Estimates, from a fitted model

compound | ML-estimated band gap E_g [eV]
Na3AlS2.88O0.12 (space group P21/c): 3.8
NaHoSe2 (space group R-3m): 3.1
Rb2Hg3Cl8: 3.8
Sc6ReAgMoO16: 2.7
GdS66: 2.4
BaSiP2: 1.8
OsSi0.3P3.7 (space group C2221): 0.8
DyV2LaO8: 3.4